Learned estimates of DFT results for possibly hypothetical materials.

[ML-r2SCAN] Zn₃NiO₄ (space group Cm): static dielectric constant = 9.8
[ML-r2SCAN] FrRb₅Zn₂O₅ (space group Cm): static dielectric constant = 10.4
[ML-HSEsol] Ra₂SiSb₄ (space group I-42d): static dielectric constant = 18.1
[ML-r2SCANh] Cu3ScO6 (space group P21/c): static dielectric constant = 20.3
[ML-r2SCANh] Cu₂BeGeS₄ (space group P4mm): static dielectric constant = 8.9
[ML-r2SCAN+U] Tl6O2Se (space group P31m): static dielectric constant = 31.2
[ML-r2SCAN+U and HSE06] Ba₂YGaF₁₀ (space group C2/c): static dielectric constant = 9.9
[ML-r2SCAN and r2SCAN+rVV10] RbCaYBr₆ (space group P-31c): static dielectric constant = 5.56
[ML-r2SCAN+U and HSE06] CoSi2O5 (space group Cmcm): static dielectric constant = 6.7
[ML-r2SCAN] Ba3TeO6 (space group R-3): static dielectric constant = 13.9
[ML-r2SCAN+rVV10] Sr₃PoTe₂ (space group P2₁/c): static dielectric constant = 10.9
[ML-r2SCAN] Ca2Nd2Al3Si4O18 (space group Fdd2): static dielectric constant = 12.6